| Compound | Symmetry | Theory | Predicted E_gap [eV] |
|---|---|---|---|
| Na3La2SrBiSb2 | P1 | ML-HSE06 | 0.74 |
| orthorhombic Sc3Bi5O12 | Pbcm, no. 57 | ML-G0W0 with spin-orbit coupling | 3.41 |
| triclinic BiCuO3 | P-1, no. 2 | ML-GW (G₀W₀@r²SCAN) | 1.12 |
| cubic Ti3Rh2Ca3O12 | Ia-3d, no. 230 | ML-HSE06 | 3.63 |
| triclinic Fe2GdCsP2O10 | P-1, no. 2 | ML-HSE06 | 3.79 |
| monoclinic C12H24S4 | C2/m, no. 12 | ML-HSE06 | 4.69 |
| cubic ThSrF6 | Fm-3m, no. 225 | ML-HSE06 | 9.13 |
| trigonal CdAs2S4 | P-3m1, no. 164 | ML-HSE06+D3 | 1.29 |